Crystal; Symmetry; Theory; ΔE_ads(OH) at the r²SCAN level [eV]
tetragonal Ga3PdSr (101) surface; I4mm, tetragonal; ML-r²SCAN; -1.40